# Properties predicted by machine learning for possibly hypothetical materials (not simulated directly)

With ML-r²SCAN, we obtain for Co in Rh at 900 K a grain boundary segregation free energy of -0.18 eV.
Calculations on B<sub>0.8</sub>Ga<sub>0.2</sub>O<sub>1.5</sub> on a monolayer WS<sub>2</sub> substrate with ML-r²SCAN with hybrid band edges (remark: a learned potential made the glass; this method failed a lab check) yield a CBO (B<sub>0.8</sub>Ga<sub>0.2</sub>O<sub>1.5</sub> − WS<sub>2</sub>) of 2.10 eV.
Calculations on a CuCdSbSe<sub>3</sub>(100) slab (P2<sub>1</sub>3) with ML-r²SCAN+rVV10 yield an E<sub>vac</sub> − E<sub>VBM</sub> of 5.25 eV.
With ML-HSE06 with spin–orbit coupling, we obtain for the interface of In<sub>0.9375</sub>Al<sub>0.0625</sub>As<sub>0.6875</sub>P<sub>0.3125</sub> with Al<sub>0.0625</sub>Ga<sub>0.9375</sub>As<sub>0.625</sub>P<sub>0.375</sub>, coherently strained to (001)-oriented InP (remark: this method failed a lab check) a VBO (In<sub>0.9375</sub>Al<sub>0.0625</sub>As<sub>0.6875</sub>P<sub>0.3125</sub> − Al<sub>0.0625</sub>Ga<sub>0.9375</sub>As<sub>0.625</sub>P<sub>0.375</sub>) of -0.12 eV.
With ML-r²SCAN+U+rVV10, we obtain for K<sub>6</sub>Na<sub>4</sub>Ni<sub>9</sub>Cl<sub>34</sub> (P2<sub>1</sub>) an average electron effective mass of 17.8 m_e.
With ML-r²SCAN with HSE06 band edges, we obtain for a nitrogen-on-sulfur substitution (NS) in CdZn<sub>2</sub>S<sub>3</sub> (Cc) (remark: further charges may be stable) a (-/0) thermodynamic transition level above the valence band edge of 0.49 eV.
With ML-r²SCAN, we obtain for the BeTe(001)–Pd<sub>3</sub>Pb interface an interface energy E<sub>int</sub> of 0.53 J m-2.
Calculations on a HgMgTe<sub>2</sub>(110) slab (I-42d) with ML-r²SCAN yield an E<sub>vac</sub> − E<sub>VBM</sub> of 5.70 eV.